Formula  Space group  Case  Method  Remark  Result
cubic In$_{2}$CaO$_{4}$  Fd$\bar{3}$m  -  ML-DFT (r2SCAN)  -  static k value 9.3
Ir$_{3}$Rh on a HfO$_{2}$ substrate  -  -  ML-DFT (r2SCAN)  a learned potential made the glass; this method failed a lab check  EWF 4.75 eV
amorphous Y63Sc21Zr9Hf7 oxynitride with 35% N  -  -  ML-r²SCAN with HSE06's shift  a learned potential made the glass; this method failed a lab check  predicted Tauc-plot optical bandgap 3.37 eV
film of W(110) on WO$_{3}$(010) (monoclinic tungsten trioxide structure)  -  -  ML-r²SCAN+rVV10  this method failed a lab check  work of interfacial separation per unit area 1.76 J/m²
trigonal NbNaKOF$_{5}$  P3$_{1}$21  -  ML-DFT (r2SCAN)  -  valence-band hole effective mass 43 m_0
tetragonal BaO$_{2}$Ge$_{2}$  I4/mmm  -  ML-DFT (PBEsol)  -  electron-phonon resistivity at 300 K 31.5 μΩ-cm
amorphous germanium-arsenic-sulfur (3 at.% Ge, 11 at.% As and 86 at.% S)  -  -  an ML model of a learned potential  -  mass density (ρ) 2.26 g cm⁻³
amorphous Si42Ta26Mg19Al13 oxide  -  -  ML-DFT (r2SCAN)  a learned potential made the glass  energy of formation -2.96 eV per atom
monoclinic Sn$_{3}$Zn$_{2}$O$_{8}$  C2/m  (1 0 0) facet, from the bulk band edges  ML-DFT (r2SCAN)  -  ionization potential 7.00 eV
triclinic Mn$_{8}$NbSc$_{3}$  P1  -  ML-DFT (r2SCAN)  -  plasma energy 1.30 eV
Mg3Zr22Sn9O15  Cmcm  -  ML-DFT (r2SCAN)  without LO-TO splitting  highest Γ-point phonon frequency 562 1/cm
Ti29B31  Immm  -  ML-DFT (r2SCAN)  -  predicted E$_{g}$ 0.00 eV
tetragonal BiTiNbO$_{6}$  P4$_{2}$nm  -  ML-r²SCAN+U  -  valence-band hole effective mass 1.31 m_0
amorphous germanium-arsenic-tellurium-selenium (14 at.% Ge, 10 at.% As, 61 at.% Te and 15 at.% Se)  -  -  ML-r²SCAN+D3  a learned potential made the glass  predicted energy gap excluding band tails 1.07 eV
CaMn2Si2Se7  C2/c  (001) surface, from the bulk band edges  ML-hybrid DFT (HSE06)  -  ionization potential 6.17 eV
V(110) on KTaO3(110) (cubic perovskite structure)  -  -  ML-r²SCAN+rVV10 with HSE06 band edges  -  barrier height Φ$_{Bn}$ -0.35 eV
trigonal Ge$_{2}$Sb$_{2}$Te$_{5}$(0001) contacted by tetragonal SrNb$_{4}$O$_{6}$(001)  -  -  ML-r²SCAN+rVV10 with HSE06 band edges  this method failed a lab check  barrier height Φ$_{Bn}$ -0.24 eV
tetragonal Al$_{4}$GeS$_{4}$  I$\bar{4}$  -  ML-HSEsol  -  static k value 8.2
Hf$_{5}$Si$_{3}$ in contact with Si(001), with Pd segregation  -  -  ML-r²SCAN with HSE06 band edges  this method failed a lab check  barrier height Φ$_{Bn}$ 0.41 eV
Cr8Sb5Te5Pd12  Cmc21  -  ML-DFT (r2SCAN)  -  plasma energy 2.02 eV
cubic Li$_{2}$S  Fm$\bar{3}$m  N at the S position, under the most favorable growth conditions for the defect  ML-r²SCAN with HSE06 band edges  further charges may be stable  defect formation enthalpy with the Fermi energy at midgap 1.76 eV
orthorhombic TaTiLuN$_{4}$  Pnma  -  ML-TASK  -  predicted E$_{g}$ 1.07 eV
bilayer Ta2SeTe4  -  -  ML-r²SCAN+rVV10  this method failed a lab check  separation work 0.341 J/m²
In$_{0.3125}$Ga$_{0.6875}$As$_{0.875}$Sb$_{0.125}$/Al$_{0.5625}$Ga$_{0.4375}$As$_{0.5}$Sb$_{0.5}$ interface (substrate: GaAs(001))  -  -  ML-HSE06+SOC  this method failed a lab check  hole barrier from In$_{0.3125}$Ga$_{0.6875}$As$_{0.875}$Sb$_{0.125}$ into Al$_{0.5625}$Ga$_{0.4375}$As$_{0.5}$Sb$_{0.5}$ -0.06 eV
single-layer Sb$_{2}$Te$_{3}$ on a Pd(100) electrode  -  -  ML-r²SCAN+rVV10  -  unrelaxed separation energy per unit area 2.36 J/m²
ZnTe/ZnSe0.0625Te0.9375 on InP(001)  -  -  ML-HSE06+SOC  this method failed a lab check  hole barrier from ZnTe into ZnSe$_{0.0625}$Te$_{0.9375}$ 0.06 eV
copper-tungsten metallic glass (52 at.% Cu and 48 at.% W)  -  -  ML-DFT (r2SCAN)  a learned potential made the glass  mass density (ρ) 14.53 g cm⁻³
cubic BiLi$_{2}$Na  Fm$\bar{3}$m  (2 2 1) facet, from the bulk band edges  ML-DFT (r2SCAN)  -  ionization potential 3.12 eV
rhombohedral As1 Cd1 Cs1 K3 P1  #160  -  ML-DFT (r2SCAN)  -  ε$_{inf}$ 4.97
orthorhombic CrDyGeO$_{5}$  Pbam  -  ML-r²SCAN+U  -  valence-band hole effective mass 7.5 m_0
tetragonal Ni$_{5}$Si$_{4}$  P4$_{1}$2$_{1}$2  (2 1 0) facet  ML-DFT (r2SCAN)  -  E$_{vac}$ − E$_{F}$ 4.83 eV
orthorhombic Al$_{2}$Y$_{3}$Si$_{2}$  Immm  (0 0 1) facet  ML-DFT (r2SCAN)  -  E$_{vac}$ − E$_{F}$ 2.46 eV